Wherever a method is named below, the value is a machine-learned estimate of what it would give, not a calculation or measurement. Some random noise has been added.

ML-predicted r2SCAN work of separation (relaxed, with the impurity staying on whichever surface gives the lower energy) for the Pt(001)/RuO2(100) (rutile structure) boundary decorated with H impurities at 4.8e14 cm⁻² (remark: not checked against measurements): 1.3 J/m2.
For a film of In(101) on VB(111) (CrB structure) with 1.4e15 B atoms per square centimetre at the interface (remark: this method has passed no lab check, and failed one on pairs that react), the relaxed work of separation (cost per unit area of detaching the film, with the impurity on the more favourable face) expected from ML-predicted r2SCAN+rVV10 is 1.15 J/m2.
Turning to the interface between Tl(0001) and Mo2C(110) (ζ-Fe2N structure) containing Cr at 14.2 atoms per nm² (remark: not checked against measurements), the ML-predicted r2SCAN relaxed separation work (lower of the values for leaving the impurity on the film or on the substrate) amounts to 1.86 J/m².
Question: For the NiAl(110)/Mn5Si3-type Ti5Si3(10-10) interface with a sheet density of 1.2e15 N atoms per cm² (remark: this method has passed no lab check, and failed one on pairs that react), what is the work of adhesion (energy per area to part the interface into relaxed surfaces, leaving the impurity where the energy is lower) in ML-predicted r2SCAN+rVV10? Answer: about 2.0 J/m2.
Evaluating the relaxed film-substrate work of separation for MoB2(01-12) (rhombohedral MoB2 structure) covered first with F at 0.56 monolayer coverage and then with CuZn(110) (remark: this method has passed no lab check, and failed one on pairs that react) with ML-predicted r2SCAN+rVV10 gives 0.82 J/m2.
What does ML-predicted r2SCAN give for the relaxed separation work (lower of the values for leaving the impurity on the film or on the substrate) of the Mo(110)/La2O3(0001) (A-type sesquioxide structure) junction incorporating 6.5e14 atoms/cm² of O (remark: not checked against measurements)? 1.44 J/m².
[ML-predicted r2SCAN+rVV10] The work of separation after relaxation for an interface holding Cr at 1/2 monolayer coverage between Cu(111) and In2O3(0001) (corundum structure) (remark: this method failed a lab check: a work of adhesion's change between two substrates) is 2.8 J/m2.
As for an interface holding 4.0 N atoms per square nanometre between Ta(110) and Ti5Si3(10-10) (Mn5Si3 structure) (remark: this method has passed no lab check, and failed one on pairs that react), the interfacial work of separation with ML-predicted r2SCAN+rVV10 comes out at 4.35 J/m².
The relaxed interfacial work of separation for an interface holding F at a coverage of 0.33 ML between Ir(111) and β-YF3-type YF3(111) (remark: not checked against measurements), according to ML-predicted r2SCAN, is 0.8 J/m².
With the ML-predicted r2SCAN functional, the work of separation for Ta(110) bonded to Ni2Si(100) (Co2Si structure) with Mn at a coverage of 1/3 ML in between (remark: not checked against measurements) works out to 4.26 J/m².
